Surrogate-model predictions

- P42/mnm RuO2(100) on Pm-3m ZrIr3(110): surrogate r2SCAN+rVV10 ideal work of separation (W$_{sep}$) 3.35 J/m^2
- Pm-3m FeRh(100) on R-3m RbErS2(10-14): surrogate r2SCAN+rVV10 (remark: this method failed a lab check: work of separation) ideal work of separation (W$_{sep}$) 1.51 J/m^2
- Ta$_2$B(001) grown on NiB(010): surrogate r2SCAN+rVV10 ideal work of separation (W$_{sep}$) 4.86 J/m^2
- CuZn(110)/rutile-structured SiO$_2$(100) interface: surrogate r2SCAN+rVV10 (remark: this method failed a lab check: a work of adhesion's change between two substrates) separation work 0.28 J/m^2
- YSi(111) grown on HfSi(001): surrogate r2SCAN+rVV10 ideal work of separation (W$_{sep}$) 2.13 J/m^2
- NaInSe$_2$(10$\bar{1}$4) grown on Cu$_3$NbSe$_4$(100): surrogate r2SCAN+rVV10 ideal work of separation (W$_{sep}$) 0.71 J/m^2
- LaRu$_2$(111) grown on PrHg(110): surrogate r2SCAN+rVV10 ideal work of separation (W$_{sep}$) 2.37 J/m^2
- P63/mmc La(0001) on P-6m2 LiPd(10-10): surrogate r2SCAN+rVV10 ideal work of separation (W$_{sep}$) 3.08 J/m^2